{"formula": "Ca3CdSb2O9", "sg": "P-3m1", "xc": "ML-r²SCAN", "E_f [eV atom⁻¹]": -2.23}